Sb2TeSe2(0001) [R3m] on an Ag2BaGeS4(001) [I-42m] substrate | ML-r²SCAN+rVV10 with HSE06 band edges | valence band offset ΔE_v (positive if lower in Ag2BaGeS4): 0.1 eV
Mn4GeW3O14 (P-421m), (110) surface | ML-r²SCAN+U | ionization energy: 5.6 eV
NaInS2(10-14) [R-3m] on a Sb2S3(100) [Pnma] substrate | ML-r²SCAN+rVV10 with HSE06 band edges | valence band offset ΔE_v (positive if lower in Sb2S3): -0.3 eV
Al2RhSe5 (Pmn21) | ML-r²SCAN+rVV10 | estimated bandgap: 0.0 eV